KCl (100)/BaO2 (001) interface
functional: ML-r2SCAN+rVV10
remark: this method failed a lab check
work of separation: 0.3 J/m²

(010) Ca8Zn4Ta3SbO20Cl4 surface (P-1)
functional: ML-r2SCAN+rVV10
surface energy: 0.8 J/m²

Ge4SiTe6 (Cc)
functional: ML-r2SCAN+rVV10
remark: without LO-TO splitting
top optical phonon: 375 cm⁻¹

(210) Ti3P surface (P42/n)
functional: ML-DFT-r2SCAN
surface energy: 2.2 J/m²

Hf2C2N (R-3m)
functional: ML-DFT-r2SCAN
resistivity at 300 K: 22 μΩ cm

Na4BaBr6 (Cmcm)
functional: ML-DFT-HSE06
estimated band gap: 5.4 eV

La2Te3O12 (P-3m1)
functional: ML-DFT-r2SCAN
energy of formation: -1.9 eV per atom

ScCo2Mg (Fm-3m), neutral Co vacancy, Co-rich
functional: ML-DFT-r2SCAN
defect formation energy: 0.3 eV

Rb2MgNpTe6 (P42/n)
functional: ML-r2SCAN+rVV10
hole mass: 1.0 m_e

W (111) contact to 1L-BiOI
functional: ML-r2SCAN+rVV10 with HSE06 band edges
remark: this method failed a lab check
electron barrier: -0.7 eV

La3AlO6 (Cmc21), Si-on-Al substitution, in the growth that favours it most
functional: ML-r2SCAN with HSE06 band edges
remark: further charges may be stable
formation energy with Fermi level in mid gap: -1.1 eV

Ra2B6O11 (P-1)
functional: ML-r2SCAN+rVV10
static permittivity: 7

ScMn2Si4B4 (Im-3m), B migration by the vacancy mechanism, path: the easiest
functional: ML-r2SCAN on a learned potential's paths
migration barrier: 1.6 eV

Mg17Zn12 (P3m1)
functional: ML-DFT-r2SCAN
plasma frequency: 4.3 eV

Bi3SbO7 (P42/ncm)
functional: ML-PBEsol+U
static permittivity: 37

MgSi2B12 (Pbcm), Ge-on-B substitution, in the growth that favours it most
functional: ML-r2SCAN with HSE06 band edges
remark: further charges may be stable
formation energy with Fermi level in mid gap: 2.2 eV